Estimates, from a fitted model

# ML-estimated stiffness coefficient C12 [gigapascals]; ML-estimated volume per atom [Å³]
Fe2O is 100, 11.0
BPSe4 is 7.7, 25
Yb2.4Fe0.6Te4 is 23, 30
LiNi0.3Al0.2Ga0.495La0.005O2 is 79, 9.8
SrFe4O7 is 110, 12.6
B2Mo5Sn is 150, 13.4
Gd2Ga3 is 45, 22
ZrSCl10 is 6.2, 28